# Machine-learning estimates

We ran ML-r2SCAN+rVV10 on amorphous 71.8In2O3–10Ta2O5–18.2ZnO (mol%) (remark: a learned potential made the glass) and found that its mass density is 7.0 g/cc.

We ran ML-r2SCAN+rVV10 on amorphous As86W14 oxide (remark: a learned potential made the glass) and found that its mass density is 4.5 g/cc.

We ran ML-r2SCAN+rVV10 on amorphous N91Nb9 oxide (remark: a learned potential made the glass) and found that its mass density is 3.4 g/cc.

When amorphous germanium-arsenic-tellurium (26 at.% Ge, 12 at.% As and 62 at.% Te) is calculated with ML-r2SCAN+rVV10 (remark: a learned potential made the glass), the mass density is 5.3 g/cc.

When amorphous indium-germanium-selenium (49 at.% In, 15 at.% Ge and 36 at.% Se) is calculated with ML-r2SCAN+rVV10 (remark: a learned potential made the glass), the mass density is 5.9 g/cc.

We ran ML-r2SCAN+rVV10 on amorphous Si77Y23 oxynitride with 73% N (remark: a learned potential made the glass) and found that its mass density is 3.6 g/cc.

We ran ML-r2SCAN on tungsten-platinum-aluminum metallic glass (69 at.% W, 21 at.% Pt and 10 at.% Al) (remark: a learned potential made the glass) and found that its mass density is 16.6 g/cc.

When a-Lu37.7Zr4.9B1.8O28.9N26.7 is calculated with ML-r2SCAN+rVV10 (remark: a learned potential made the glass), the mass density is 9.0 g/cc.

We ran ML-r2SCAN+rVV10 on amorphous Si88B8Ti4 oxide (remark: a learned potential made the glass) and found that its mass density is 2.2 g/cc.

When a-Sn20.2In11Si2.5Ga1.8O64.5 is calculated with ML-r2SCAN+rVV10 (remark: a learned potential made the glass), the mass density is 6.4 g/cc.

When a-Hf27.6Te4.1Mg2.4O65.9 is calculated with ML-r2SCAN+rVV10 (remark: a learned potential made the glass), the mass density is 8.6 g/cc.

When a-Ge19.8Y16.2O64 is calculated with ML-r2SCAN+rVV10 (remark: a learned potential made the glass), the mass density is 4.8 g/cc.

We ran ML-r2SCAN on cobalt-iron-tantalum-phosphorus metallic glass (66 at.% Co, 8 at.% Fe, 4 at.% Ta and 22 at.% P) (remark: a learned potential made the glass) and found that its mass density is 8.5 g/cc.

When a-Si26.7K13.2O60.1 is calculated with ML-r2SCAN+rVV10 (remark: a learned potential made the glass), the mass density is 2.3 g/cc.

We ran ML-r2SCAN+rVV10 on amorphous Hf68Ti17Si15 oxynitride with 28% N (remark: a learned potential made the glass) and found that its mass density is 7.9 g/cc.

When amorphous Mg58As17Se25 is calculated with ML-r2SCAN+rVV10 (remark: a learned potential made the glass), the mass density is 3.3 g/cc.

When a-Al22.4Sc9.3Ti6.9O61.4 is calculated with ML-r2SCAN+rVV10 (remark: a learned potential made the glass), the mass density is 3.5 g/cc.

We ran ML-r2SCAN+rVV10 on a-In27.7Y10.8Al4.8O40.3N16.4 (remark: a learned potential made the glass) and found that its mass density is 6.1 g/cc.

We ran ML-r2SCAN+rVV10 on amorphous tantalum-germanium-phosphorus-selenium (52 at.% Ta, 11 at.% Ge, 21 at.% P and 16 at.% Se) (remark: a learned potential made the glass) and found that its mass density is 11.2 g/cc.

When a-Hf26.3Te11.3O36.8N25.6 is calculated with ML-r2SCAN+rVV10 (remark: a learned potential made the glass), the mass density is 8.4 g/cc.

When amorphous Si45Ta34La21 oxide is calculated with ML-r2SCAN+rVV10 (remark: a learned potential made the glass), the mass density is 5.2 g/cc.

When amorphous Cr53Si47 oxynitride with 11% N is calculated with ML-r2SCAN+rVV10 (remark: a learned potential made the glass), the mass density is 3.3 g/cc.

We ran ML-r2SCAN+rVV10 on amorphous tin-silicon-phosphorus-selenium (25 at.% Sn, 19 at.% Si, 34 at.% P and 22 at.% Se) (remark: a learned potential made the glass) and found that its mass density is 4.2 g/cc.

When amorphous Fe89B11 oxynitride with 91% N is calculated with ML-r2SCAN+rVV10 (remark: a learned potential made the glass), the mass density is 5.3 g/cc.